These calculated values have been blurred a little, so none is exact

{"compound": "wurtzite GaN", "space_group": "P63mc", "system": "Be_i interstitial beside indium at a gallium site", "method": "approximate HSE06", "Fermi-level-dependent binding energy at mid-gap [eV]": 0.72}
{"compound": "α-Al2O3", "space_group": "R-3c", "system": "1NN complex of substitutional Zr on the Al site with one Zr atom in place of a host Al atom", "method": "approximate HSE06", "energy released by the reaction Zr_Al(0) + Zr_Al(+1) → Zr_Al–Zr_Al(+1) [eV]": 1.41}